Estimates from a network trained on simulations for possibly hypothetical materials

[ML-r2SCAN] TlAl3N4 (thallium aluminum nitride) (Pmn2_1), neutral vacancy on the nitrogen sublattice (VN), N-rich: E_f = 2.71 eV
[ML-r2SCAN] amorphous Zr33Ti62W5 (remark: a learned potential made the glass; the modulus is about 15% above a fully relaxed glass's): modulus of elasticity = 76 GPa
[ML-r2SCAN] Mn18Al3CdAs14 (P63mc): bulk modulus B = 68 GPa
[an ML model of a dielectric-dependent hybrid + spin-orbit coupling] β-Al0.5In0.25Ga1.25O3/β-Al1.25Ga0.75O3 on β-Al0.75Ga1.25O3(001) (remark: this method failed a lab check): electron barrier from β-Al0.5In0.25Ga1.25O3 into β-Al1.25Ga0.75O3 = 1.01 eV
[ML-r2SCAN] amorphous As64Sr36 oxide (remark: a learned potential made the glass): energy of formation (E_form) = -2.32 eV atom⁻¹
[ML-r2SCAN] alumina with a crystalline molybdenum monocarbide metal gate, with 7 interfacial O atoms per nm² (remark: a learned potential made the glass): unrelaxed W_sep = 1.81 J m⁻²
[ML-r2SCAN] TiCu4Al intermetallic (Cmmm), (100) surface: workfunction = 4.68 eV
[ML-r2SCAN] Li4VFeSe5S (P1): G = 8.4 GPa